To the reader: each result here is what a machine-learned model estimates the named functional would give, not a calculation or measurement. Some random noise has been added.

Applied to the Pt(001)/delafossite-structured PdCoO2(01-12) stack with an amount of Mg equivalent to 0.67 ML between the layers (remark: not checked against measurements), ML-predicted r2SCAN gives the interfacial work of separation (both surfaces relaxed, impurity retained by the one that binds it more strongly) as 2.1 J/m².
The short answer is that the ML-predicted r2SCAN+rVV10 relaxed separation work (lower of the values for leaving the impurity on the film or on the substrate) for TiSi2(111) (C49 type) covered first with H at a coverage of 0.17 ML and then with Cu3Au(111) (remark: this method has passed no lab check, and failed one on pairs that react) is about 2.0 J/m².
Based on ML-predicted r2SCAN, the interfacial work of separation for the Ag(111)-on-α-MoB-structured MoB(112) interface carrying 3.5e14 F atoms per square centimetre (remark: not checked against measurements) is estimated at 1.04 J/m².
We consider the Au(111)/TiSi2(001) (C49 type) stack with C at an areal density of 11.8 nm^-2 between the layers (remark: this method has passed no lab check, and failed one on pairs that react), for which the ML-predicted r2SCAN+rVV10 work of separation (relaxed separated slabs minus the joined interface, per unit area, with the impurity on its preferred side) is 1.41 J/m².
